Estimated by a model fitted to DFT

When zinc indium telluride (100)/potassium uranate (001) is calculated with surrogate r2SCAN+rVV10, the work of separation is 0.24 J m-2. When Cu3VS4(100)/yttrium nitride (100) is calculated with surrogate r2SCAN+rVV10, the work of separation is 1.24 J m-2. When CaTi2O4(001)/nickel carbide (01-12) is calculated with surrogate r2SCAN+rVV10, the work of separation is 2.26 J m-2. When titanium nitride (100)/lithium bromide (100) is calculated with surrogate r2SCAN+rVV10 (remark: this method failed a lab check: work of separation), the work of separation is 0.39 J m-2.